Within ML-r²SCAN, monoclinic K₂In₂O₇ [C2/c] is found to have an α_e of 16 Å³ per formula unit.
monoclinic Na₂P₂O₅F₂ [C2/c] was studied in ML-HSE, where its α_e equals 9 Å³ per formula unit.
Within ML-r²SCAN and r²SCAN+rVV10, tetragonal AgCa₂Br₅ [I4/mcm] is found to have an α_e of 26 Å³ per formula unit.
orthorhombic KPaUO₆ [Imma] was studied in ML-r²SCAN, where its α_e equals 18 Å³ per formula unit.
Within ML-r²SCAN, triclinic BaCdSi₃O₈ [P1̄] is found to have an α_e of 17 Å³ per formula unit.
orthorhombic BiNiFe₃O₇ [Aem2] was studied in ML-r²SCAN+U and HSE06, where its α_e equals 21 Å³ per formula unit.
Within ML-r²SCAN+U and HSE06, monoclinic Ti₈As₇PO₃₂ [C2/m] is found to have an α_e of 51 Å³ per formula unit.
Within ML-HSE, Al5As3Se3 [Pmm2] is found to have an α_e of 40 Å³ per formula unit.
Within ML-r²SCAN, monoclinic Ag₂HgGeTeS₃ [Cm] is found to have an α_e of 35 Å³ per formula unit.
Within ML-r²SCAN+U and HSE06, triclinic CMnGeO₅ [P1̄] is found to have an α_e of 10 Å³ per formula unit.
triclinic barium molybdate [P1̄] was studied in ML-HSE, where its α_e equals 10 Å³ per formula unit.
Within ML-HSE, HoAl3(BO3)4 [R32] is found to have an α_e of 17 Å³ per formula unit.
SrAg2SnSe2S2 [C2] was studied in ML-r²SCAN, where its α_e equals 32 Å³ per formula unit.
orthorhombic SbRhO₃ [Pnma] was studied in ML-r²SCAN, where its α_e equals 10 Å³ per formula unit.
tetragonal RbNiPS₄ [P4₂/mnm] was studied in ML-HSE, where its α_e equals 22 Å³ per formula unit.
Within ML-HSE, cubic Y₂FeS₄ [Fd3̄m] is found to have an α_e of 25 Å³ per formula unit.
Within ML-r²SCAN and r²SCAN+rVV10, orthorhombic NpSeBr [Pmmn] is found to have an α_e of 14 Å³ per formula unit.
Within ML-r²SCAN, trigonal NaMgScF₆ [P3̄1c] is found to have an α_e of 7 Å³ per formula unit.
Within ML-r²SCAN, monoclinic Ga₃F₈ [C2/c] is found to have an α_e of 10 Å³ per formula unit.
Within ML-HSE, tetragonal lanthanum copper oxyselenide [P4/nmm] is found to have an α_e of 11 Å³ per formula unit.
Fe3Mo2O7 [Cc] was studied in ML-r²SCAN+U and HSE06, where its α_e equals 22 Å³ per formula unit.
Within ML-HSE, hexagonal NaTaO₂ [P6₃/mmc] is found to have an α_e of 6.1 Å³ per formula unit.
trigonal BaThV₂O₈ [P3̄m1] was studied in ML-HSE, where its α_e equals 22 Å³ per formula unit.
Within ML-HSE, tetragonal Hg₂GeSiP₄ [I4̄] is found to have an α_e of 32 Å³ per formula unit.
Within ML-r²SCAN, orthorhombic LaYIn₂O₆ [Pmc2₁] is found to have an α_e of 17 Å³ per formula unit.
rhombohedral Ba₇Nb(BO₃)₆ [R3̄] was studied in ML-HSE, where its α_e equals 46 Å³ per formula unit.
CaIn2Sb2 [P63/mmc] was studied in ML-HSE, where its α_e equals 29 Å³ per formula unit.
Within ML-r²SCAN, tetragonal Nb₄Ir₅Sb₅ [I4̄] is found to have an α_e of 56 Å³ per formula unit.
Within ML-HSE, tetragonal Ba₂CrO₄ [I4₁/amd] is found to have an α_e of 14 Å³ per formula unit.
monoclinic lanthanum tungsten nitride [P2₁/m] was studied in ML-r²SCAN, where its α_e equals 13 Å³ per formula unit.
triclinic Cs₃Sr₁₅Ca₈Hg₂Cl₄₉ [P1] was studied in ML-r²SCAN and r²SCAN+rVV10, where its α_e equals 85 Å³ per formula unit.
monoclinic CaAl₂O₂(OH)₄ [C2/c] was studied in ML-HSE, where its α_e equals 9 Å³ per formula unit.